Values estimated by a neural network (not calculations)

Crystal, Symmetry, System, Theory, CBM depth below vacuum [eV]
(021)-oriented CsP2S7V surface, "C2, #5", from the bulk band edges, ML-DFT (r2SCAN), 4.59